Formula & Symmetry & System & Theory & Remark & Result \\
\hline
P4$_{2}$/mnm TiO$_{2}$(110)/R$\bar{3}$c FeBO$_{3}$(10$\bar{1}$4) junction, coincidence cell 2 & - & - & ML-r²SCAN+rVV10 & this method failed a lab check & work of interfacial separation 0.8 J m-2 \\
CdO$_{6}$Sb$_{2}$ & P$\bar{3}$1m, no. 162 & - & ML-r2SCAN & - & directionally averaged lattice thermal conductivity κ$_{l}$ at room temperature for a monoisotopic composition (Peierls–Boltzmann equation, r2SCAN) 10 W/m·K \\
GaInN$_{3}$Sc & Cc, no. 9 & - & ML-r2SCAN & without LO-TO splitting & ω$_{max}$(Γ) 674 cm^-1 \\
Al$_{0.375}$Ga$_{0.625}$N/In$_{0.1875}$Al$_{0.625}$Ga$_{0.1875}$N grown on GaN(0001) & - & - & ML-HSE06 with spin–orbit coupling & this method failed a lab check & VBO (Al$_{0.375}$Ga$_{0.625}$N relative to In$_{0.1875}$Al$_{0.625}$Ga$_{0.1875}$N) 0.0 eV \\
ScCo$_{2}$–Cd$_{2}$SeTe(110) interface & - & - & ML-r²SCAN with HSE06 band edges & this method failed a lab check & n-type Schottky barrier -0.4 eV \\
Ca$_{2}$Pd$_{3}$Si & R$\bar{3}$m, no. 166 & - & ML-r2SCAN & - & formation enthalpy -0.8 eV per atom \\
PtS & P42/mmc & Er on Pt's site & ML-r²SCAN with HSE06 band edges & further charges may be stable; 4f levels left out & (0/1+) defect level above the top of the valence band 1.6 eV \\
NO$_{3}$PSi & P1, no. 1 & 300 K & ML-r2SCAN & - & lattice thermal conductivity κ$_{pure}$ of isotopically pure material 23 W/m·K \\
CuO$_{3}$Zr(011) & Pnma, no. 62 & - & ML-r²SCAN+rVV10 & - & surface energy 1.5 J m-2 \\
HfAg on amorphous Al2O3 & - & - & ML-r2SCAN & a learned potential made the glass; this method failed a lab check & effective workfunction Φ$_{eff}$ 3.8 eV \\
Pm$\bar{3}$m YPt$_{3}$(111)/P$\bar{4}$3m Cu$_{3}$TaSe$_{4}$(110) Schottky contact & - & - & ML-r²SCAN+rVV10 with HSE06 band edges & this method failed a lab check & n-type Schottky barrier 1.1 eV \\
AuHfO$_{5}$Sc(101) & P1, no. 1 & - & ML-r2SCAN & - & r²SCAN ΔE$_{ads}$(H) -1.4 eV \\
Ge$_{2}$S$_{3}$ & P2$_{1}$/m, no. 11 & - & ML-r²SCAN and r²SCAN+rVV10 & - & high-frequency relative permittivity 10 \\
InS$_{3}$Y(101) & P2$_{1}$/m, no. 11 & - & ML-RPBE & - & H adsorption energy (RPBE) 0.9 eV \\
KCe(CO3)2 & C2/c & K and C on each other's sites, charge: 0 & ML-r²SCAN+U & - & antisite pair formation energy (nearby sites) 4.5 eV \\
Nb$_{4}$N$_{5}$–CdS(10$\bar{1}$0) interface & - & - & ML-r2SCAN & - & interfacial energy σ 1.1 J m-2 \\